ML estimates for materials that may not exist (not calculations)

| compound | symmetry | theory | bulk modulus [GPa] |
|---|---|---|---|
| Er₂SrTe₄ | #62 | ML-r²SCAN+rVV10 | 45 |
| Te₅Ta₃N₁₂ | #148 | ML-r2SCAN | 57 |
| BeGa₄Pd₃Sr₂ | #115 | ML-r2SCAN | 80 |
| SrYIn2GaSiPd4 | P3m1 | ML-r2SCAN | 84 |
| Mg₂Ca₅Na₃F₂₀ | #166 | ML-r²SCAN+rVV10 | 72 |
| SnGeSb₂Au₃ | #146 | ML-r2SCAN | 79 |
| Sc4AlSnN2 | P-6m2 | ML-r2SCAN | 117 |
| SnIBr | #160 | ML-r²SCAN+rVV10 | 14 |